Surrogate-model predictions

silver(001) in contact with hafnium oxide (101) (tetragonal zirconia type)
functional: estimated r2SCAN+rVV10
remark: this method failed a lab check: a work of adhesion's change between two substrates
separation work: 0.8 J/m²